Estimates, from a fitted model

For each compound: ML-estimated average atomic volume [Å³/atom]; ML-estimated Debye temperature [K]; ML-estimated point of fusion [kelvin]; ML-estimated formation enthalpy [eV/atom]
Ca5Gd4Ge6: 26 280 1806 -0.8
NClO: 19.5 170 221 0.01
Mn1 Nd1 O5 P1 Ta2: 13.3 350 1929 -2.6
AlBiOBr4: 30 140 608 -1.4
Cu1 Rb1 Se1 Te3: 31 150 750 -0.40
Ge1 Ni1 P1 (P4/nmm): 14.2 430 1067 -0.36
F4 H1 K1 O1 Zr1 (P2₁): 13.8 300 856 -3.2
As1 Cu1 H1 O5 Pb1: 12.6 300 1051 -1.3
Br3 Nb1 Nd3 O6: 17.3 300 1734 -3.2
Ag3 B5 O10 Zn1: 10.7 440 1199 -2.0
Pb1 Yb1 Zn1: 25 180 1137 -0.47
Sn₂B₇H₉C₂ (Pna2₁): 11.5 330 568 -0.06
KSiO3: 15.6 400 1129 -2.7
K2CdAs2O7: 15.2 330 1210 -1.8
Cs3 H8 I3 O3 W1 (P1̄): 22 130 588 -1.0
SrSn0.9Ti0.1As2O8: 14.2 370 1453 -2.0
Nd1 Se1 Ti1: 22 260 1983 -1.4
Na3As2P3O12: 13.1 380 815 -2.2
Na1 O12 V4 Zn3: 10.6 560 1533 -2.3
BaDy₁.₆Y₀.₄Se₄: 28 220 1801 -2.2
LiC(HO)₂: 9.7 390 584 -1.3
H2 Hg1 N15 Zn1: 13.7 210 403 0.53
Cl1 F3 Rb1 Sb1: 22 180 568 -2.4
C6 N6 O6 S1 (P2₁/c): 13.9 230 319 0.02
As2 Mg1 Zn2: 19.5 300 1368 -0.46
K1 Mn4 O16 Rb11: 19.9 220 1131 -1.8
Bi2 Sr1 Zn2: 29 180 1056 -0.43
F5 Li1 Pd1 Rb2: 16.1 270 950 -2.6
Rb2Pb3C3O9F2: 15.5 240 1044 -1.8
Bi1 H3 O6 Zr3: 12.6 340 1234 -2.4
Ba2 Br1 Cs1 Se4 Sn1: 34 160 1260 -1.6
MoNiP₀.₀₈Si₇.₉₂: 14.3 610 1376 -0.24